Neural-network predictions for materials that may not exist.

## FeRuTe4 (P2/m)
ML-r²SCAN results
energy separation to the next conduction band: 0.09 eV

## BGGS (BaGa2GeS6) (P1)
ML-r²SCAN results
energy separation to the next conduction band: 0.28 eV

## AgGaSnTe4 (I-4)
ML-r²SCAN+rVV10 results
energy separation to the next conduction band: 0.96 eV

## SiSnPo2Te (P21/c)
ML-r²SCAN+rVV10 results
energy separation to the next conduction band: 0.12 eV

## NaCuUS3 (Cmcm)
ML-r²SCAN results
energy separation to the next conduction band: 0.03 eV

## Rb3NaSr2F8 (P-3m1)
ML-r²SCAN results
energy separation to the next conduction band: 2.12 eV

## RaSrZnO3 (Cmcm)
ML-r²SCAN results
energy separation to the next conduction band: 1.80 eV

## CaMg4Zn2HgS8 (I-42m)
ML-r²SCAN results
energy separation to the next conduction band: 1.05 eV

## V2GaO6 (I41md)
ML-r²SCAN results
energy separation to the next conduction band: 0.04 eV

## Li2GaAlS4 (I-4)
ML-r²SCAN results
energy separation to the next conduction band: 0.38 eV

## PdI2Br2 (Cmmm)
ML-r²SCAN+rVV10 results
energy separation to the next conduction band: 0.49 eV

## ZnAg6F8 (R-3)
ML-r²SCAN results
energy separation to the next conduction band: 3.68 eV